Estimated by a model fitted to DFT

With estimated HSE06, we obtain for the Li-on-Ga substitution paired with substitutional P on the Ga site at nearest-neighbour distance in wurtzite GaN a E_B (neutral) of 6.39 eV.
Calculations on a nearest-neighbor pair of an extra, interstitial nickel atom and an extra, interstitial hydrogen atom in sphalerite ZnTe with ML-predicted HSE06 yield a fixed-charge binding energy (q = +1) of 0.33 eV.
Calculations on a complex of Sb occupying one Ga site and an interstitial C atom at nearest-neighbour separation in zinc-blende GaP (F-43m) with ML-predicted HSE06 yield a binding energy (positive if they attract) (Sb_Ga(+2) + C_i(-1) → Sb_Ga–C_i(+1)) of 1.14 eV.
Calculations on an extra, interstitial H atom next to a Ni_i interstitial in B4 ZnO with ML-estimated HSE06 yield a binding energy at E_F = the conduction band's bottom of 0.25 eV.
Calculations on a complex of a germanium vacancy and a Co_i interstitial in diamond-cubic Ge (Fd-3m) with estimated HSE06 yield a binding energy at E_F = the conduction band's bottom of 1.73 eV.
Calculations on a vacancy on the Hf site next to a Fe interstitial in monoclinic HfO2 (P21/c) with estimated HSE06 yield a binding energy, neutral complex from neutral partners of 6.93 eV.
Calculations on the first-neighbour pair formed by the Fe-on-Be substitution and a vacant Be site in wurtzite BeO (P63mc) with ML-predicted HSE06 yield a reaction energy gain for Fe_Be(+1) + v_Be(0) → Fe_Be–v_Be(+1) of 0.9 eV.
With ML-HSE06, we obtain for a F atom occupying a Te site paired with a S_Te substitution in zinc-blende CdTe (F-43m) a binding energy when E_F lies at the conduction band's bottom of 0.21 eV.
With estimated HSE06, we obtain for one Sc atom in place of a host Ga atom and the Cr_i defect side by side in crystalline InGaZnO4, with Ga and Zn ordered in rows a E_B (neutral) of 0.23 eV.
With ML-estimated HSE06, we obtain for one C atom in place of a host N atom and Sr on the Si sublattice on neighbouring sites in β-Si3N4 (P63/m) a binding energy (Fermi level at mid-gap) of -0.3 eV.
With ML-HSE06, we obtain for a Be atom occupying a La site paired with Ca on the Al site in rhombohedral LaAlO3 a binding energy (positive if they attract) (Fermi level at mid-gap) of 0.52 eV.
With estimated HSE06, we obtain for F at an interstitial site directly beside Ge occupying one Sn site in rutile SnO2 (P42/mnm) a binding energy of the neutral pair of 0.28 eV.
Calculations on a vacancy on the Ge sublattice complexed with a vanadium interstitial defect in tetragonal GeO<sub>2</sub> with ML-predicted HSE yield an association energy (energy cost of separating the pair) for Fermi level at the conduction band minimum of 4.27 eV.
With ML-HSE06, we obtain for F on O's site next to S on O's site in θ-Al2O3 (C2/m) an equilibrium binding energy at the valence band's top of -0.88 eV.
With ML-predicted HSE06, we obtain for a complex of F on the C site and an extra, interstitial C atom in 4H-SiC (P63mc) a binding energy (positive if they attract) (F_C(+1) + C_i(+1) → F_C–C_i(+2)) of 2.88 eV.
Calculations on Cl on the O site paired with Zr in place of one In atom in bixbyite In2O3 with ML-estimated HSE06 yield an equilibrium binding energy at mid-gap of -0.59 eV.